Estimates for ideal, clean interfaces

Formula	Functional	Remark	Work of separation [J/m^2]
P-6m2 WN(0001) on Fm-3m Ag(100)	ML-predicted r²SCAN+rVV10	-	3.33
Cu$_3$VSe$_4$(110) [P-43m] on top of LaInO$_3$(100) [Pnma]	ML-predicted r²SCAN+rVV10	-	0.93
PdGe(011) [Pnma] on top of Sr$_3$As$_4$(010) [Fdd2]	ML-predicted r²SCAN+rVV10	this method failed a lab check: work of separation	1.06
KCl(100) [Fm-3m] on top of KHgF$_3$(100) [Pm-3m]	ML-predicted r²SCAN+rVV10	-	0.9
TiAl(101) on GeO2(101) (rutile structure)	ML-predicted r²SCAN+rVV10	this method failed a lab check: a work of adhesion's change between two substrates	5.02
I-42d CaGeN2(110) on R-3m KNdTe2(0001)	ML-predicted r²SCAN+rVV10	-	0.39
P213 RhSi(100) on P21/c Ag2SiS3(001)	ML-predicted r²SCAN+rVV10	this method failed a lab check: work of separation	1.28
C(100) [Fd-3m] on top of OsAl$_2$(001) [I4/mmm]	ML-predicted r²SCAN+rVV10	-	2.84
YPo(100) [Fm-3m] on top of YPt$_2$(110) [Fd-3m]	ML-predicted r²SCAN+rVV10	-	2.13
InAs(110) [F-43m] on top of ZnCl$_2$(100) [Pna2$_1$]	ML-predicted r²SCAN+rVV10	-	0.7
Pm-3n V3Si(100) on C2/c BiVO4(110)	ML-predicted r²SCAN+rVV10	this method failed a lab check: work of separation	2.75
I4/mmm Ca4As2O(001) on P-421m AgYTe2(001)	ML-predicted r²SCAN+rVV10	-	0.46
WSe$_2$(0001) [P6$_3$/mmc] on top of SrZrO$_3$(101) [Pnma]	ML-predicted r²SCAN+rVV10	-	0.48
I4/mmm Hf3Te2(001) on Fm-3m Ni(100)	ML-predicted r²SCAN+rVV10	-	1.55
Ta$_3$Al$_2$C(110) [P4$_1$32] on top of TmAu(110) [Pm-3m]	ML-predicted r²SCAN+rVV10	-	3.07
Ra(100) [Im-3m] on top of AgYTe$_2$(001) [P-42$_1$m]	ML-predicted r²SCAN+rVV10	this method failed a lab check: work of separation	0.79
V$_6$Si$_5$(010) [Ibam] on top of CaMgC$_2$O$_6$(10-14) [R-3]	ML-predicted r²SCAN+rVV10	this method failed a lab check: work of separation	1.13
La(001) deposited on Ti-terminated PbTiO$_3$(100)	ML-predicted r²SCAN+rVV10	this method failed a lab check: a work of adhesion's change between two substrates	2.71
Ag$_2$O(110) [Pn-3m] on top of Al$_2$O$_3$(01-12) [R-3c]	ML-predicted r²SCAN+rVV10	-	1.44
Pt$_3$Te$_4$(0001) [R-3m] on top of Th$_3$N$_4$(0001) [R-3m]	ML-predicted r²SCAN+rVV10	this method failed a lab check: work of separation	0.78
Pb(100) [Fm-3m] on top of TaN(10-11) [P-62m]	ML-predicted r²SCAN+rVV10	-	1.44
V$_3$S(110) [I-42m] on top of Mo$_2$GaC(0001) [P6$_3$/mmc]	ML-predicted r²SCAN+rVV10	-	4.15
Si(110) [Fd-3m] on top of MgV$_2$O$_6$(001) [C2/m]	ML-predicted r²SCAN+rVV10	-	1
P-6m2 ZrTe(11-20) on Fm-3m LiF(100)	ML-predicted r²SCAN+rVV10	this method failed a lab check: work of separation	0.23